Surrogate-model predictions

ML-estimated r2SCAN+rVV10 gives NiAl(110) on Al2O3(100) (β-gallia structure) (remark: this method failed a lab check: a work of adhesion's change between two substrates) a work of separation of 0.55 J/m².
ML-estimated r2SCAN+rVV10 gives P63/mmc K3P(10-10) on Pnma SrIn2O4(100) a work of separation of 1.45 J/m².
ML-estimated r2SCAN+rVV10 gives I4/mmm NbGa3(112)/F-43m AlP(110) (remark: this method failed a lab check: work of separation) a work of separation of 1.52 J/m².
ML-estimated r2SCAN+rVV10 predicts that P63/mmc Er(0001)/Pnma BaCeO3(001) (remark: this method failed a lab check: work of separation) has a work of separation of 2.8 J/m².